Estimated by a model fitted to DFT

crystal, system, method, remark, result
4H-SiC, one Mg atom in place of a host Si atom adjacent to a single As atom replacing Si, ML-HSE06, shallow levels aren't counted, transition level above valence band (+1/0) 0.31 eV
silicon, Zn_Si substitutional defect and Pd on the Si sublattice on neighbouring sites, surrogate HSE06, shallow levels aren't counted, transition level above valence band (0/-1) 0.93 eV
w-AlN, nearest-neighbor pair of Sn at an Al site and P in place of one N atom, ML-predicted HSE06, shallow levels aren't counted, energy of the +1/-1 transition above the valence band top 4.35 eV